Machine-learning estimates, not calculations

At the estimated HSE level, a pair made of chromium in an interstitial position and carbon in an interstitial position in quartz (SiO2) [P3221] shows a complex binding energy (positive = bound) for Fermi level at the conduction band minimum of 1.21 eV.

According to ML-HSE, a pair made of phosphorus replacing silicon and carbon replacing oxygen in hafnon (HfSiO4) (remark: shallow levels aren't counted) has a charge-state transition level (+/0) under the CBM of 4.33 eV.

According to ML-HSE, Sn on Si's site next to interstitial Cr in 3C-SiC [F-43m] has a complex binding energy (positive = bound) for Sn_{Si}× + Cr_{i}× -> (Sn_{Si}-Cr_{i})× of 0.06 eV.

At the ML-predicted HSE level, a pair made of magnesium replacing gallium and lutetium replacing gallium in zinc blende GaAs shows a complex binding energy (positive = bound) for Fermi level in the middle of the gap of 0 eV.